* Ru host with Ti solute at T = 600 K: ML-r²SCAN free energy of segregation to grain boundaries -0.28 eV
* In<sub>4</sub>As<sub>3</sub>N (P-43m, no. 215), (110)-oriented surface: ML-r²SCAN surface energy 0.60 J/m²
* Y2Pd5Pt5 (Pmmm): ML-r²SCAN plasma frequency 4.61 eV
* Mg<sub>2</sub>TeSe (R3m, no. 160): ML-r2SCAN+rVV10 mean lattice thermal conductivity with one isotope of each element at 300 K by the Boltzmann equation in r2SCAN 12.8 W/(m K)